Machine-learning estimates, not calculations

Crystal & Symmetry & Case & Method & Remark & Result \\
\hline
rutile GeO2 & - & F on O's site next to interstitial Mn & ML-estimated HSE06 & shallow levels aren't counted & (+5/+4) level measured from the valence band maximum 0.2 eV \\
HfZrO4 & Pc & first-neighbour pair formed by the Be-on-Hf substitution and the Ge_Zr substitutional defect, an ordered alloy & surrogate HSE06 & - & binding energy of the complex formed via Be_Hf(-2) + Ge_Zr(0) → Be_Hf–Ge_Zr(-2) 0.43 eV \\
SiC & - & Mg_Si with a neighbouring V_Si carrying total charge -3, 4H & estimated r2SCAN & - & hopping barrier for long-range diffusion 3.42 eV \\
corundum (Al2O3) & - & nearest-neighbour configuration of one C atom in place of a host Al atom and Na occupying one Al site & ML-predicted HSE06 & shallow levels aren't counted & E(+3/+2) − E_VBM 0.16 eV \\